Rough figures, taken from calculations and perturbed at random

Calculations on a C–F defect pair (CO–FO) in alpha-quartz SiO2 (space group P3221) with approximate DFT-HSE06 (remark: C_O–F_O(+1) has rearranged away from the named sites) yield an association energy (C(O) (q = 0) + F(O) (q = +1) ⇌ (C(O)-F(O)) (q = +1), positive if bound) of 0.55 eV.
Calculations on a F–Mg defect pair (FC–MgSi) in 4H-SiC with approximate DFT-HSE06 (remark: at or just beyond a band edge in HSE06) yield a (2+/+) double donor level above the valence band of 0.64 eV.
With approximate DFT-HSE06, we obtain for a Sc–Si defect pair (ScHf–SiHf) in polar orthorhombic HfO2 (space group Pca21) (remark: the host may rearrange around Sc_Hf–Si_Hf(+1)) a (+/0) donor level above the valence band of 0.57 eV.
Calculations on C on O's site next to Y on Al's site in α-Al2O3 (space group R-3c) with approximate DFT-HSE06 yield an association energy (C(O) (q = +3) + Y(Al) (q = 0) ⇌ (C(O)-Y(Al)) (q = +3), positive if bound) of 0.76 eV.
With approximate DFT-HSE06, we obtain for a F–Nb defect pair (FO–NbZr) in monoclinic ZrO2 an association energy (EF at the CBM, positive if bound) of -0.05 eV.
With approximate DFT-r2SCAN, we obtain for Vac(N)-mediated S(N) diffusion in wurtzite AlN (space group P63mc) (+2 charge state) (remark: The guest and the vacancy have formal charges of one sign, so they may repel, and be kept together only by the definition) a (0 0 1) in-plane migration barrier of 5.08 eV.